Surrogate-model predictions for real and hypothetical materials (not simulated directly):

ML-PBEsol with spin–orbit coupling run on N22 Na6 Nb12 Zr15 (I4/mmm) finished: intrinsic resistivity at 300 K = 30.6 μΩ·cm
ML-r2SCAN meta-GGA run on ZrSc3CrFeSiAs4 (P-1) finished: B_0 = 100 GPa
ML-r2SCAN meta-GGA run on In2AlAsP2 (C2) finished: clamped-ion permittivity ε_∞ computed with the r2SCAN functional = 9.3
ML-r2SCAN+rVV10 run on O3 S3 Te2 (P1) finished: effective mass of electrons = 0.90 m0
ML-r2SCAN+rVV10 run on GeSiSe4 (P-43m) finished: predicted band gap E_g = 1.03 eV
ML-r2SCAN meta-GGA run on As6 Mg1 O8 (Fm3̄m), (111) surface finished: r²SCAN adsorption energy of O = 1.59 eV
ML-G0W0 with spin-orbit coupling run on B1 Dy5 O13 Si2 (Pm) (remark: 4f levels left out) finished: predicted band gap E_g = 7.24 eV
ML-r2SCAN with HSE06 band edges run on La6 Mo1 O12 (R3̄), fluorine incorporated on the oxygen sublattice (FO), defect formation energy minimized over growth conditions (remark: further charges may be stable) finished: formation energy (E_F = E_g/2) = -0.74 eV
ML-r2SCAN meta-GGA run on Sn (Fd3̄m), dilute solid solution of ruthenium finished: heat of solution ΔH_sol from the pure element = 2.07 eV
ML-HSE06 hybrid DFT run on O6 Sn1 Ta1 Te1 (P3̄1c) finished: predicted band gap E_g = 0.00 eV
ML-r2SCAN+rVV10 run on Pb(111) on Pt-ended PtCoO2(0001) (delafossite structure) (remark: this method failed a lab check) finished: work of interfacial separation per unit area = 3.52 J m⁻²
ML-r2SCAN+U run on Ca2 O8 V3 (C2/m), neutral vanadium vacancy (Vac_V), at the V-rich extreme finished: formation enthalpy = 5.26 eV